Formula  Space group  Method  Result
AlV2SiO6  P1, triclinic  ML-r2SCAN+U and HSE06  optical reflectivity at photon energies below Eg 0.138
Ba3Sc3Ru8Pt9  P3m1  ML-DFT (r2SCAN)  reflectivity for light of wavelength 550 nm 57.5 %